Na₅PuO₆ (sodium plutonium oxide) (space group C2/m) was studied in ML-r²SCAN+U, where its estimated band gap E_g equals 2.26 eV.
intermetallic Ta₃Ag₃Bi₂ (space group P2₁/m) was studied in ML-r²SCAN+rVV10, where its estimated band gap E_g equals 0.00 eV.